Surrogate-model predictions

{"formula": "zinc-blende ZnSe", "case": "Li substituting for Zn and Na at a site normally held by Zn on neighbouring sites", "xc": "ML-predicted HSE06", "remark": "shallow levels aren't counted", "transition level above valence band (-1/-2) [eV]": 0.34}
{"formula": "w-AlN", "case": "nearest-neighbor pair of an Al vacancy and substitutional Nb on the Al sublattice", "xc": "surrogate HSE06", "remark": "shallow levels aren't counted", "(-1/-2) level measured from the valence band maximum [eV]": 4.62}
{"formula": "zinc-blende InP", "case": "nearest-neighbour pair of the Zn_In substitutional defect and interstitial C", "xc": "surrogate HSE06", "remark": "shallow levels aren't counted", "0/-1 thermodynamic level (from VBM) [eV]": 1.1}
{"formula": "β-Ga2O3", "case": "nearest-neighbour pair of the S_O substitutional defect and the Ag_Ga substitutional defect", "xc": "surrogate HSE06", "remark": "shallow levels aren't counted", "position of the 0/-2 level above the VBM [eV]": 2.51}
{"formula": "anatase TiO2", "sg": "I41/amd", "case": "Ag-on-Ti substitution as a nearest neighbour of the Hf-on-Ti substitution", "xc": "ML-estimated HSE06", "remark": "shallow levels aren't counted", "position of the 0/-1 level above the VBM [eV]": 1.15}
{"formula": "4H-SiC", "sg": "P63mc", "case": "Cl on C's site next to interstitial Be", "xc": "estimated HSE06", "remark": "shallow levels aren't counted", "transition level above valence band (0/-1) [eV]": 2.75}
{"formula": "α-Al2O3", "case": "Ge_Al-C_i pair", "xc": "estimated HSE06", "remark": "shallow levels aren't counted", "transition level above valence band (-1/-2) [eV]": 6.23}
{"formula": "diamond", "case": "Mg_C-Na_i pair", "xc": "ML-HSE06", "remark": "shallow levels aren't counted", "thermodynamic charge transition level (+1/0) from the valence band [eV]": 1.48}
{"formula": "2H-MoS₂", "case": "tin incorporated on the molybdenum sublattice adjacent to a vanadium interstitial", "xc": "ML-HSE", "remark": "shallow levels aren't counted", "(+/0) thermodynamic transition level above the valence band edge [eV]": 0.03}
{"formula": "h-boron nitride", "sg": "P63/mmc, #194", "case": "Mn incorporated on the B sublattice neighboring the vanadium interstitial", "xc": "ML-HSE06 hybrid DFT", "remark": "shallow levels aren't counted", "(2+/+) level relative to the valence band maximum [eV]": 0.68}
{"formula": "diamond-cubic Ge", "sg": "Fd-3m", "case": "F_Ge-Co_i pair", "xc": "ML-HSE06", "remark": "shallow levels aren't counted", "ε(+1/0) − E_V [eV]": 0.16}
{"formula": "bixbyite Sc2O3", "case": "nitrogen at an oxygen site paired with a titanium atom occupying a scandium site", "xc": "ML-predicted HSE06", "remark": "shallow levels aren't counted", "ε(+5/+4) referenced to the valence band edge [eV]": 0.99}